# ML estimates

ML-r2SCAN meta-GGA predicts that InAs(001) contacted by HfNi2Si2 has an interface energy of 0.96 J/m².
ML-r2SCAN meta-GGA gives c-BN(110) contacted by YRh5 an interface energy of 2.94 J/m².